{"formula": "GeS2", "sg": "Cmce", "xc": "ML-rev-vdW-DF2", "E_f [eV/atom]": -0.30}
{"formula": "Y₃Ni₆Mg₂", "sg": "Im3̄m, No. 229", "xc": "ML-r2SCAN, quasi-harmonic to first order", "direction-averaged linear expansion coefficient α_L(300 K) computed with the r2SCAN functional [×10⁻⁶ K⁻¹]": 13.1}
{"formula": "I41md NbAs(001) on P31c Ge3N4(10-10)", "xc": "ML-r2SCAN+rVV10 with HSE06 band edges", "remark": "this method failed a lab check", "n-type SBH [eV]": 1.41}
{"formula": "Sr2RhAu3Ge4", "sg": "P-4m2", "xc": "ML-r²SCAN", "elastic shear modulus [GPa]": 25.2}
{"formula": "Ca2Ir3Pt", "sg": "R-3m", "xc": "ML-r2SCAN+rVV10", "estimated band-gap energy [eV]": 0.00}
{"formula": "InAlAs (In fraction 0.0625)/InAlAs (In fraction 0.125) heterostructure (substrate: InP(001))", "xc": "ML-HSE06 + spin-orbit coupling", "remark": "this method failed a lab check", "conduction band offset (In₀.₁₂₅Al₀.₈₇₅As relative to In₀.₀₆₂₅Al₀.₉₃₇₅As) [eV]": 0.05}
{"formula": "MoO₃ (100) [Pnma]/V₂AlC (0001) [P6₃/mmc] interface", "xc": "ML-r2SCAN+rVV10", "remark": "this method failed a lab check", "work of separation (WoS) [J/m2]": 3.70}
{"formula": "β-(Al₀.₃₇₅Ga₀.₆₂₅)₂O₃/β-(Al₀.₇₅Ga₀.₂₅)₂O₃ heterostructure (substrate: β-Al₀.₅Ga₁.₅O₃(001))", "xc": "an ML model of a dielectric-dependent hybrid + spin-orbit coupling", "remark": "this method failed a lab check", "valence band offset (β-Al₀.₇₅Ga₁.₂₅O₃ relative to β-Al₁.₅Ga₀.₅O₃) [eV]": 0.23}
{"formula": "CaGa3AlThN6", "sg": "P1", "xc": "ML-PBEsol", "ε_inf": 6.41}
{"formula": "W₁₉.₈Nb₄.₂Ga₂.₄O₇₃.₆ glass", "xc": "ML-r2SCAN+rVV10", "remark": "a learned potential made the glass", "material density [g/cm3]": 5.01}
{"formula": "P₂₆.₉Nb₁.₇O₇₁.₄ glass", "xc": "ML-r2SCAN+rVV10", "remark": "a learned potential made the glass", "Young modulus [GPa]": 58}
{"formula": "Re₃CoOs", "sg": "P2₁/m, No. 11", "xc": "ML-r2SCANh", "E_f [eV/atom]": 0.02}
{"formula": "Mg6AuIn", "sg": "P-6m2", "case": "(0001) surface", "xc": "ML-r²SCAN", "work function φ [eV]": 3.71}
{"formula": "RuAl (110) bonded to Ta₂C (0001)", "xc": "ML-r2SCAN+rVV10", "remark": "this method failed a lab check", "interfacial cleavage energy [J/m2]": 5.36}
{"formula": "β-Al₀.₂₅In₀.₅Ga₁.₂₅O₃/β-(Al₀.₁₂₅Ga₀.₈₇₅)₂O₃ heterostructure (substrate: β-Al₀.₅In₀.₂₅Ga₁.₂₅O₃(010))", "xc": "an ML model of a dielectric-dependent hybrid + spin-orbit coupling", "remark": "this method failed a lab check", "conduction band offset (β-Al₀.₂₅Ga₁.₇₅O₃ relative to β-Al₀.₂₅In₀.₅Ga₁.₂₅O₃) [eV]": 0.51}
{"formula": "Na6Li6CoSnBr16", "sg": "P21", "xc": "ML-r2SCAN+U", "estimated band-gap energy [eV]": 2.14}
{"formula": "La2Ni4Zn5", "sg": "Fmmm", "xc": "ML-r²SCAN", "estimated band-gap energy [eV]": 0.00}
{"formula": "I4/mcm Nb5Si3(100) on I4/mmm Sr2TiO4(001)", "xc": "ML-r2SCAN+rVV10", "remark": "this method failed a lab check", "work of separation (WoS) [J/m2]": 1.66}
{"formula": "CsNaY₂Po₂S₂", "sg": "P1̄, No. 2", "xc": "ML-r²SCAN", "estimated band-gap energy [eV]": 1.56}
{"formula": "In₀.₆₈₇₅Al₀.₂₅Ga₀.₀₆₂₅As₀.₅₆₂₅P₀.₄₃₇₅/InAlP (In fraction 0.8125) heterostructure (substrate: InP(001))", "xc": "ML-HSE06 + spin-orbit coupling", "remark": "this method failed a lab check", "valence band offset (In₀.₆₈₇₅Al₀.₂₅Ga₀.₀₆₂₅As₀.₅₆₂₅P₀.₄₃₇₅ relative to In₀.₈₁₂₅Al₀.₁₈₇₅P) [eV]": 0.20}
{"formula": "ordered BeSe₀.₅S₀.₅", "sg": "P4/nmm, No. 129", "xc": "ML-r²SCAN", "effective mass of holes [m_0]": 0.65}
{"formula": "(001) Ni₃BiN surface", "sg": "I4/mmm, No. 139", "xc": "an ML model of the study of adsorption in HSE06 (starting from r2SCAN's structures)", "H adsorption energy (HSE06) [eV]": -0.07}
{"formula": "HScSiO4", "sg": "Imma", "xc": "ML-r²SCAN", "directionally averaged lattice thermal conductivity κ_l at 300 K for a monoisotopic composition (Peierls–Boltzmann equation, r2SCAN) [W m-1 K-1]": 13.4}
{"formula": "Cs4NaLiMo2Br12", "sg": "P-1", "xc": "ML-r2SCAN+U+rVV10 and HSE06", "ε_inf": 3.31}
{"formula": "In0.25Ga0.75As0.3125Sb0.6875/In0.6875Ga0.3125As0.5625Sb0.4375 on GaSb(001)", "xc": "ML-HSE06 + spin-orbit coupling", "remark": "this method failed a lab check", "valence band offset (In₀.₂₅Ga₀.₇₅As₀.₃₁₂₅Sb₀.₆₈₇₅ relative to In₀.₆₈₇₅Ga₀.₃₁₂₅As₀.₅₆₂₅Sb₀.₄₃₇₅) [eV]": 0.13}
{"formula": "amorphous Al77Mg18Nb5 oxide", "xc": "ML-r2SCAN with HSE06's shift", "remark": "a learned potential made the glass; this method failed a lab check", "estimated E_g (Tauc) [eV]": 4.74}
{"formula": "YB₃O₆", "sg": "Cccm, No. 66", "xc": "ML-r²SCAN", "directionally averaged lattice thermal conductivity κ_l at 300 K for a monoisotopic composition (Peierls–Boltzmann equation, r2SCAN) [W m-1 K-1]": 8.8}
{"formula": "Sn₃SSe₂", "sg": "P3m1, No. 156", "case": "V_Sn defect, in the growth environment that most promotes this defect", "xc": "ML-r2SCAN+rVV10 with HSE06 band edges", "remark": "further charges may be stable", "formation energy with the Fermi level at midgap [eV]": -0.33}
{"formula": "Al–Si–O–N glass (30.1 at.% Al, 10.6 at.% Si, 45 at.% O and 14.2 at.% N)", "xc": "an ML model of a learned potential", "mass density ρ_m [g/cm3]": 2.87}
{"formula": "Ag₂In₂Se₃S", "sg": "C2, No. 5", "case": "Hᵢ defect", "xc": "ML-r2SCAN+rVV10 with HSE06 band edges", "remark": "further charges may be stable", "(+1/0) charge transition level above the VBM [eV]": 1.11}
{"formula": "Pm-3m KZnF3(100) on P42/mnm ZnSb2O6(100)", "xc": "ML-r2SCAN+rVV10 with HSE06 band edges", "valence band offset (KZnF₃ relative to ZnSb₂O₆) [eV]": -0.21}
{"formula": "amorphous Ge34Ga10S56", "xc": "ML-r2SCAN+D3", "remark": "a learned potential made the glass", "estimated E_gap (excl. tail states) [eV]": 1.98}